A fitted model's guesses for materials that may not exist (not calculations)

Be4O3S (space group I-42m, no. 121) was studied in ML-r2SCAN meta-GGA, where its in-plane (ab) electron effective mass equals 0.48 m_e.